Machine-learning estimates for real and hypothetical materials

[ML-r2SCAN] ordered Hf0.2Zr0.8Ru (P4/mmm, #123): Drude plasma frequency = 4.37 eV